tetragonal Ca4Sb2O(001) on top of rhombohedral RbLuO2(10-14) by ML-r2SCAN+rVV10 with HSE06 band edges → hole barrier from Ca4Sb2O into RbLuO2 3.09 eV
columbite-type CaNb2O6(010) on top of monoclinic TaON(11-1) by ML-r2SCAN+rVV10 with HSE06 band edges → hole barrier from CaNb2O6 into TaON -1.98 eV
anti-K2NiF4-type Ca4P2O(001) on top of triclinic In4Sn3O12(001) by ML-r2SCAN+rVV10 with HSE06 band edges → hole barrier from Ca4P2O into In4Sn3O12 2.95 eV
chalcopyrite CaGeN2(001) on top of SiC(110) (F-43m) by ML-r2SCAN+rVV10 with HSE06 band edges → hole barrier from CaGeN2 into SiC -0.39 eV
cubic Cs2PbCl6(110) on top of orthorhombic Sb2S3(100) by ML-r2SCAN+rVV10 with HSE06 band edges → hole barrier from Cs2PbCl6 into Sb2S3 -2.11 eV
palmierite-type Ba3V2O8(01-12) on top of rhombohedral RbLaO2(10-14) by ML-r2SCAN+rVV10 with HSE06 band edges → hole barrier from Ba3V2O8 into RbLaO2 -1.83 eV
R-3m B(11-20) on Fm-3m GeTe(111) by ML-r2SCAN+rVV10 with HSE06 band edges → hole barrier from B into GeTe -0.04 eV
orthorhombic Ag3PSe4(010) on top of cubic BeSe(110) by ML-r2SCAN+rVV10 with HSE06 band edges → hole barrier from Ag3PSe4 into BeSe 0.37 eV
hexagonal BeO(11-20) on top of tetragonal SrWO4(112) by ML-r2SCAN+rVV10 with HSE06 band edges → hole barrier from BeO into SrWO4 0.27 eV
P4/nmm BaZrN2(001) on P63/mmc MoS2(0001) by ML-r2SCAN+rVV10 with HSE06 band edges → hole barrier from BaZrN2 into MoS2 0.73 eV
half-Heusler TmNiSb(110) on top of tetragonal AgAlSe2(101) by ML-r2SCAN+rVV10 with HSE06 band edges (remark: 4f levels left out) → hole barrier from TmNiSb into AgAlSe2 1.48 eV
rhombohedral InSe(0001) on top of cubic PbS(100) by ML-r2SCAN+rVV10 with HSE06 band edges → hole barrier from InSe into PbS -1.16 eV
P-3m1 MgCl2(0001) on Pnnm FeSe2(101) by ML-r2SCAN+rVV10 with HSE06 band edges → hole barrier from MgCl2 into FeSe2 -3.60 eV
tetragonal Cu2CdSnS4(001) on top of hexagonal MoS2(0001) by ML-r2SCAN+rVV10 with HSE06 band edges → hole barrier from Cu2CdSnS4 into MoS2 0.42 eV
Cmcm TlI(111) on P-43m Cu3VS4(110) by ML-r2SCAN+rVV10 with HSE06 band edges → hole barrier from TlI into Cu3VS4 -0.51 eV
orthorhombic Sr3GeO(100) on top of B3 AlSb(100) by ML-r2SCAN+rVV10 with HSE06 band edges → hole barrier from Sr3GeO into AlSb 0.69 eV
4H SiC(10-10) on top of cubic PbSe(100) by ML-r2SCAN+rVV10 with HSE06 band edges → hole barrier from SiC into PbSe -1.37 eV
P63/mmc TlInS2(0001) on Fm-3m AgCl(100) by ML-r2SCAN+rVV10 with HSE06 band edges → hole barrier from TlInS2 into AgCl 1.02 eV
orthorhombic perovskite BaTiO3(100) on top of trigonal La2O2S(01-11) by ML-r2SCAN+rVV10 with HSE06 band edges → hole barrier from BaTiO3 into La2O2S -0.97 eV
tetragonal SrWO4(001) on top of scheelite ZrGeO4(001) by ML-r2SCAN+rVV10 with HSE06 band edges → hole barrier from SrWO4 into ZrGeO4 -0.18 eV
Ibam SiS2(110) on I4/mmm Ba2ZnN2(001) by ML-r2SCAN+rVV10 with HSE06 band edges → hole barrier from SiS2 into Ba2ZnN2 -3.24 eV
Cmce Ba2PdF6(100) on Pm-3m BaSnO3(100) by ML-r2SCAN+rVV10 with HSE06 band edges → hole barrier from Ba2PdF6 into BaSnO3 0.06 eV
Pm-3m CsCl(110) on P21/c TaON(100) by ML-r2SCAN+rVV10 with HSE06 band edges → hole barrier from CsCl into TaON -0.45 eV
Fm-3m Mg2Si(110) on I4/mmm Cs2HgO2(001), fit 2 by ML-r2SCAN+rVV10 with HSE06 band edges → hole barrier from Mg2Si into Cs2HgO2 0.25 eV